# Machine-learning estimates for possibly hypothetical materials

Formula; Symmetry; Method; Plasma frequency [eV]
Ga4Ag3; Immm; ML-r2SCAN meta-GGA; 7.62